Estimated by a model fitted to DFT

zinc-blende ZnSe, nearest-neighbour configuration of Sn substituting for Zn and Sr occupying one Zn site by estimated HSE06 -> binding energy (positive if they attract) (Sn_Zn(+2) + Sr_Zn(0) → Sn_Zn–Sr_Zn(+2)) 0.1 eV
bixbyite Y2O3, Ar in interstitial configuration in the 0 charge state by estimated r2SCAN -> long-range migration barrier 1.71 eV
wurtzite AlN, single Si atom replacing N as a nearest neighbour of I on the N sublattice by ML-estimated HSE06 -> complex binding energy, I_N(+2) + Si_N(+2) → I_N–Si_N(+4) -0.89 eV
Rh (Fm-3m), vacancy-mediated bromine diffusion, fcc, on Rh's site, paired with a vacancy of Rh by ML-predicted r2SCAN -> energy barrier for diffusion (excluding formation) 1.54 eV
polar orthorhombic HfO2, nearest-neighbour configuration of an interstitial O atom and one Lu atom in place of a host Hf atom by surrogate HSE06 (remark: shallow levels aren't counted) -> -1/-3 level, VBM-referenced 2.47 eV
Si-I, substitutional selenium adjacent to a vanadium interstitial defect by ML-predicted DFT-HSE06 -> E_b for Se_Si^{+1} + vanadium_i^{+1} ⇌ (Se_Si–vanadium_i)^{+2} (energy cost of separating the pair) 0.45 eV
germanium, K atom at an interstitial site beside As in place of one Ge atom by estimated HSE06 (remark: shallow levels aren't counted) -> thermodynamic +2/0 level above the valence band 0.56 eV
cubic In2O3, 1NN complex of Ni at an interstitial site with the Zr_In substitutional defect by estimated HSE06 -> binding energy for Zr_In(+1) + Ni_i(+2) → Zr_In–Ni_i(+3) -0.83 eV
HfZrO4 (Pc), Mg on the Zr site beside B replacing a Hf atom, an ordered alloy by ML-predicted HSE06 (remark: shallow levels aren't counted) -> -1/-3 transition level relative to the CBM (downward) 3.86 eV
monoclinic ZrO2 (P21/c), nearest-neighbour pair of the V_O defect and Mn on the Zr sublattice by ML-estimated HSE06 -> binding energy (positive if they attract) (Mn_Zr(-2) + v_O(+1) → Mn_Zr–v_O(-1)) 1.03 eV
2H-WS2, B on W's site next to In on W's site by ML-predicted HSE06 (remark: shallow levels aren't counted) -> ε(-2/-3) − E_V 1.13 eV
Cu2O (Pn-3m), Be on interstitial sites carrying total charge +2, cuprite by ML-predicted HSE06 -> migration energy 0.6 eV
zinc-blende GaAs, Sn_Ga-Ta_Ga complex by ML-estimated HSE06 -> binding energy (positive if they attract) (Sn_Ga(+1) + Ta_Ga(0) → Sn_Ga–Ta_Ga(+1)) 0.09 eV
rutile TiO2, interstitial Li atom adjacent to Sr at a site normally held by Ti by ML-HSE06 -> pair binding energy at total charge +1 0.17 eV
θ-Al2O3 (C2/m), Hf on Al's site next to interstitial Cu by ML-estimated HSE06 -> neutral binding energy 2.04 eV
hexagonal La2O3, single Sn atom replacing La immediately neighbouring an interstitial H atom by ML-estimated HSE06 -> complex binding energy for total charge +2 0.37 eV